Machine-learning estimates, not calculations

4H-SiC, nearest-neighbour configuration of Ti substituting for Si and Y at a site normally held by Si; ML-HSE06 (remark: shallow levels aren't counted); ε(0/-1) measured down from the conduction band edge: 2.4 eV
monoclinic ZrO2 (P21/c), one Te atom in place of a host O atom immediately neighbouring the Mn_i defect; estimated HSE06 (remark: shallow levels aren't counted); CBM-referenced depth of ε(0/-1): 0.69 eV